Estimates from a network trained on simulations for possibly hypothetical materials (not calculations)

Calculations on C14H16ClNO2 (#4) with ML-r²SCAN+rVV10 yield a m*_DOS (electrons) of 6.9 m0.
Calculations on elpasolite Cl6Cs2GdK with ML-r²SCAN+rVV10 yield a m*_DOS (electrons) of 28 m0.
With ML-r²SCAN+rVV10, we obtain for NaYI4 (C2/m) a m*_DOS (electrons) of 1.75 m0.
With ML-r²SCAN+rVV10, we obtain for LiRbSe3Zr (#15) a m*_DOS (electrons) of 1.84 m0.
Calculations on As6FeO24Ti5 (#1) with ML-r²SCAN+U yield a m*_DOS (electrons) of 11.0 m0.
Calculations on AsBrO4Te (#139) with ML-r²SCAN+rVV10 yield a m*_DOS (electrons) of 1.25 m0.
Calculations on BaO8PtV2 (#147) with ML-r²SCAN yield a m*_DOS (electrons) of 10.0 m0.
With ML-r²SCAN+rVV10, we obtain for Nb3PBr7 (P63/mmc) a m*_DOS (electrons) of 5.0 m0.